Neural-network predictions for real and hypothetical materials (not calculations).

Calculations on Ta3V in R-3m with ML-r2SCAN yield a longitudinal sound velocity of 4.3 km s⁻¹. With ML-r2SCAN, we obtain for CeV4O12 in I4_1/acd a longitudinal sound velocity of 4.9 km s⁻¹.